Rough figures, taken from calculations and perturbed at random

| compound | symmetry | system | theory | remark | result |
|---|---|---|---|---|---|
| diamond-cubic germanium | - | C_Ge–S_Ge center | approximate HSE | - | binding energy (positive if they attract) (C_Ge(0) + S_Ge(0) → C_Ge–S_Ge(0)) 0.84 eV |
| cubic Y2O3 | Ia-3 | Al on Y's site next to a vacancy of O | approximate HSE | - | binding energy (positive if they attract) (Al_Y(-1) + v_O(0) → Al_Y–v_O(-1)) 0.71 eV |
| monoclinic zirconium dioxide | - | Nb_Zr–Y_Zr center | approximate HSE | - | binding energy (positive if they attract) (Nb_Zr(+1) + Y_Zr(-1) → Nb_Zr–Y_Zr(0)) -0.02 eV |
| rock-salt magnesium oxide | - | Li_Mg–N_O center | approximate HSE | - | transition level below conduction band (+3/0) 5.14 eV |
| SiGe | F-43m | Co migration by the interstitial mechanism, ordered zinc-blende, charge +1, unpaired electrons: 2 | approximate r²SCAN | - | migration barrier (in all three dimensions) 0.8 eV |
| ordered Hf0.5Zr0.5O2 | Pc | N_O–Sr_Hf center, compositionally ordered alloy | approximate HSE | - | binding energy (positive if they attract) (N_O(+4) + Sr_Hf(-2) → N_O–Sr_Hf(+2)) 1.73 eV |
| A-lanthana | - | Ge_La–V_La center | approximate HSE | the host may rearrange around Ge_La–v_La(0); Ge_La–v_La can rearrange into a lower defect | transition level above valence band (0/-2) 1.23 eV |
| alpha-tin monoxide | P4/nmm | K_Sn–N_O center | approximate HSE | - | binding energy (positive if they attract) (K_Sn(-1) + N_O(-1) → K_Sn–N_O(-2)) -0.33 eV |